{"formula": "monoclinic barium palladium oxide Ba5PdO", "sg": "C2/c", "xc": "ML-r2SCAN meta-GGA", "phonon-limited resistivity at 300 K [μΩ cm]": 92}
{"formula": "orthorhombic scandium platinum niobium carbide ScPt2NbC8", "sg": "Fmmm", "xc": "ML-r2SCAN meta-GGA", "phonon-limited resistivity at 300 K [μΩ cm]": 29}
{"formula": "tetragonal Sc6Mn3Ge2C", "sg": "I41/amd", "xc": "ML-GGA-PBEsol", "phonon-limited resistivity at 300 K [μΩ cm]": 165}
{"formula": "tetragonal TiGeTeMo", "sg": "I4mm", "xc": "ML-r2SCAN meta-GGA", "phonon-limited resistivity at 300 K [μΩ cm]": 48}
{"formula": "cubic Y3Co3SiPdC15", "sg": "P-43m", "xc": "ML-r2SCAN meta-GGA", "phonon-limited resistivity at 300 K [μΩ cm]": 84}
{"formula": "cubic intermetallic TaCr", "sg": "Pm-3m", "xc": "ML-r2SCAN meta-GGA", "phonon-limited resistivity at 300 K [μΩ cm]": 11}
{"formula": "orthorhombic In7CuSO4", "sg": "Pmmm", "xc": "ML-r2SCAN meta-GGA", "phonon-limited resistivity at 300 K [μΩ cm]": 55}
{"formula": "tetragonal intermetallic LiSrAl2", "sg": "P-42m", "xc": "ML-r2SCAN meta-GGA", "phonon-limited resistivity at 300 K [μΩ cm]": 28}